Estimates, from a fitted model

Table. ML-estimated bandgap [electronvolts].
Ca1.2Ba1.8SiO is 0.78
Na1.95K0.05Se is 2.15
Cs2Ge3HgSe8 is 2.17
Cd0.24Zn0.76Te (P-4m2, No. 115) is 2.01
BeSnAs2 is 1.20
Ca0.7SeSn0.3 is 1.86
TiS3O8 (Ia-3, No. 206) is 3.24
N1.9O0.1 is 6.36
Sr3Sn1.3Bi1.7Se8 is 1.08
SrSm2S4 is 2.77
EuSeS3 is 1.43
Dy2MnCuO6 is 1.41
Cu0.5Ag0.5AsPbS3 is 1.55
Eu2ZnIrO6 is 1.21
Fe(CAs)2 is 1.52
K2NbTlS4 is 2.58